Mn3Nb2Al6N11 (P-62m) by ML-DFT (r2SCAN) => energy by which FM order is favored over the best competing order -218 meV per magnetic atom
Mn4Fe3Ge2Ir2C3Se (I4/mmm) by ML-DFT (r2SCAN) => ħω of the lowest plasmon 19.5 eV
Ta2Zn6Co2Au (P-43m) by ML-DFT (r2SCAN) => magnitude of the spin polarisation P at the Fermi energy 0.7 %
PtZrO2 (P21/m) by ML-DFT (r2SCAN) => Debye-averaged speed of sound 2.72 km s⁻¹